At the ML-r2SCAN level, Lu2O2(O2) (space group P21/c) shows a bulk elastic modulus of 169 GPa.